# ML estimates for real and hypothetical materials

compound & space group & case & method & surface energy [J/m2] \\
\hline
NaBiCr4O4(BO3)2 & Pnma, no. 62 & (110) surface & ML-r2SCAN meta-GGA & 1.31 \\